# Neural-network predictions for known or invented materials

We ran ML-HSE06+SOC on the In$_{0.9375}$Ga$_{0.0625}$As–Al$_{0.375}$Ga$_{0.625}$Sb heterointerface grown on In$_{0.5625}$Ga$_{0.4375}$As(001) (remark: this method failed a lab check) and found that its electron barrier from the first layer into the second is 1.11 eV.
When the In$_{0.6875}$Al$_{0.25}$Ga$_{0.0625}$As–InAs heterointerface grown on GaAs(001) is calculated with ML-HSE06+SOC (remark: this method failed a lab check), the electron barrier from the first layer into the second is -0.38 eV.
When Hg0.3125Mg0.6875Se/Ge on CdSe0.8125Te0.1875(110) is calculated with ML-HSE06+SOC (remark: this method failed a lab check), the electron barrier from the first layer into the second is -0.61 eV.
When the In$_{0.1875}$Al$_{0.0625}$Ga$_{0.75}$As–In$_{0.6875}$Al$_{0.3125}$As heterointerface grown on InP(001) is calculated with ML-HSE06+SOC (remark: this method failed a lab check), the electron barrier from the first layer into the second is 0.11 eV.
When C0.09375Ge0.90625/Si on Ge(001) is calculated with ML-HSE06+SOC (remark: this method failed a lab check), the electron barrier from the first layer into the second is -0.81 eV.
We ran ML-HSE06+SOC on the GaAs$_{0.125}$Sb$_{0.875}$–In$_{0.4375}$Al$_{0.5625}$As$_{0.5}$P$_{0.5}$ heterointerface grown on GaAs(001) (remark: this method failed a lab check) and found that its electron barrier from the first layer into the second is 0.01 eV.
We ran ML-HSE06+SOC on the InP$_{0.625}$Sb$_{0.375}$–GaSb heterointerface grown on InAs(110) (remark: this method failed a lab check) and found that its electron barrier from the first layer into the second is 0.53 eV.
When the Si$_{0.9375}$Ge$_{0.0625}$–Ge heterointerface grown on Si(001) is calculated with ML-HSE06+SOC (remark: this method failed a lab check), the electron barrier from the first layer into the second is 0.38 eV.
We ran ML-HSE06+SOC on the Ge$_{0.875}$Sn$_{0.125}$–Si$_{0.3125}$Ge$_{0.6875}$ heterointerface grown on Si$_{0.25}$Ge$_{0.75}$(001) (remark: this method failed a lab check) and found that its electron barrier from the first layer into the second is 0.01 eV.
We ran ML-HSE06+SOC on the Si$_{0.125}$Ge$_{0.875}$–Ge heterointerface grown on Si$_{0.75}$Ge$_{0.25}$(001) (remark: this method failed a lab check) and found that its electron barrier from the first layer into the second is 0.05 eV.
When the AlAs$_{0.6875}$Sb$_{0.3125}$–In$_{0.75}$Al$_{0.25}$As$_{0.75}$Sb$_{0.25}$ heterointerface grown on In$_{0.9375}$Al$_{0.0625}$P(001) is calculated with ML-HSE06+SOC (remark: this method failed a lab check), the electron barrier from the first layer into the second is -0.52 eV.
When the GaAs$_{0.875}$P$_{0.125}$–Al$_{0.625}$Ga$_{0.375}$P heterointerface grown on GaAs(001) is calculated with ML-HSE06+SOC (remark: this method failed a lab check), the electron barrier from the first layer into the second is -0.22 eV.
When the InP–Cd$_{0.125}$Mg$_{0.875}$Se heterointerface grown on Ge(110) is calculated with ML-HSE06+SOC (remark: this method failed a lab check), the electron barrier from the first layer into the second is 0.38 eV.
When GaSb/In0.0625Ga0.9375As0.4375Sb0.5625 on InP(001) is calculated with ML-HSE06+SOC (remark: this method failed a lab check), the electron barrier from the first layer into the second is -0.40 eV.
When InAs/In0.6875Al0.3125As0.9375Sb0.0625 on InP(001) is calculated with ML-HSE06+SOC (remark: this method failed a lab check), the electron barrier from the first layer into the second is 0.42 eV.
We ran ML-HSE06+SOC on the AlAs–In$_{0.5}$Al$_{0.375}$Ga$_{0.125}$P heterointerface grown on AlP(001) (remark: this method failed a lab check) and found that its electron barrier from the first layer into the second is 0.13 eV.